The numbers that follow are not calculations or measurements: all are machine-learned estimates of what the specified method would give. Some random noise has been added.

The table lists the estimated r2SCAN+rVV10 relaxed separation work (lower of the values for leaving the impurity on the film or on the substrate) for an overlayer of Sr(111) on N-ended ε-Fe2N-type Ta2N(-12-11) with 4.9 atoms/nm² of C at the buried interface (remark: this method has passed no lab check, and failed one on pairs that react) as 1.9 J/m2.
As for a film of In(101) on Nb-ended 211 MAX-type Nb2AlC(0001) with 8.0 B atoms per square nanometre at the interface (remark: not checked against measurements), the relaxed interfacial work of separation with estimated r2SCAN comes out at 2.27 J/m2.
For reference, the estimated r2SCAN interfacial work of separation (both surfaces relaxed, impurity retained by the one that binds it more strongly) for the interface between Co(0001) and LiF(001) (rock salt structure) containing 3.2e14 atoms/cm² of B (remark: not checked against measurements) is about 0.6 J/m2.
This section concerns TiAl(101)/HfO2(210) (polar orthorhombic hafnia structure) with 1.1e15 Mn atoms per square centimetre between film and substrate (remark: not checked against measurements), whose work of separation after relaxation in estimated r2SCAN is about 1.7 J/m².
Checked the estimated r2SCAN+rVV10 relaxed interfacial work of separation for an interface holding S at a dose of 5.4e14 cm^-2 between Sn(100) and Sc-ended aluminium diboride-type ScB2(0001) (remark: this method has passed no lab check, and failed one on pairs that react) and got about 0.81 J/m2.
Within the estimated r2SCAN+rVV10 approximation, the relaxed work of separation for the Ir(111)/baddeleyite-type ZrO2(111) interface after the addition of F at 3.0 atoms per nm² (remark: this method failed a lab check: a work of adhesion's change between two substrates) takes the value 1.4 J/m2.
The value we adopt for the estimated r2SCAN+rVV10 relaxed separation work of Pd(001) on Y2O3(110) (bixbyite structure) with 11.4 Mn atoms per square nanometre trapped beneath the film (remark: this method failed a lab check: a work of adhesion's change between two substrates) is 2.48 J/m2.
The estimated r2SCAN relaxed work of separation (impurity left on the energetically preferred surface) for Ir(111) in contact with monazite-type LaPO4(001) across an interface containing an amount of H equivalent to 0.79 ML (remark: not checked against measurements) is about 0.11 J/m².
Going by estimated r2SCAN, the interfacial work of separation (both surfaces relaxed, impurity retained by the one that binds it more strongly) for the RuAl(110)/YAlO3(100) (orthorhombic perovskite structure) stack with an amount of Mn equivalent to 1/3 ML between the layers (remark: not checked against measurements) should be 1.5 J/m².
The entry for the Ag(111)/Ta-ended TaN(0001) (ε-TaN structure) boundary decorated with Cl at 3/4 monolayer coverage (remark: not checked against measurements) records the estimated r2SCAN relaxed work of separation as 0.0 J/m².
If estimated r2SCAN+rVV10 is used for Sc(0001) deposited over B at a dose of 9.9e14 cm^-2 on B-ended ZrB2(0001) (aluminium diboride structure) (remark: this method has passed no lab check, and failed one on pairs that react), the resulting relaxed separation work is 4.7 J/m2.
The relaxed work of separation (impurity left on the energetically preferred surface) that estimated r2SCAN assigns to a layer of CuPd(110) on a substrate of PbF2(111) (fluorite structure) with 13.3 atoms of Cl per square nanometre sandwiched between them (remark: not checked against measurements) is 0.09 J/m².
Turning to a layer of Ru(0001) on a substrate of SrO(001) (rock salt structure) with 0.67 ML of F sandwiched between them (remark: not checked against measurements), the estimated r2SCAN work of separation amounts to 1.0 J/m2.
For a system consisting of the NiAl(110)/VSi-ended V3Si(001) (A15 structure) interface after the addition of F impurities at 3.8e14 cm⁻² (remark: this method has passed no lab check, and failed one on pairs that react), the estimated r2SCAN+rVV10 interfacial work of separation is 1.8 J/m².
At the estimated r2SCAN level, the relaxed separation energy per unit area for In(101) on wurtzite-type ZnO(10-10) with O at a coverage of 1 ML between them (remark: not checked against measurements) is about 1.6 J/m².
The entry for the interface between Sn(100) and Co-ended CoSi(111) (FeSi structure) containing Cl at 13.6 atoms per nm² (remark: this method has passed no lab check, and failed one on pairs that react) records the estimated r2SCAN+rVV10 relaxed work of separation (cost per unit area of detaching the film, with the impurity on the more favourable face) as 1.0 J/m².
For the relaxed separation work (lower of the values for leaving the impurity on the film or on the substrate) of an overlayer of W(110) on C-ended ζ-Fe2N-type W2C(110) with 6.3e14 atoms/cm² of O at the buried interface (remark: this method has passed no lab check, and failed one on pairs that react), estimated r2SCAN+rVV10 yields about 1.8 J/m².
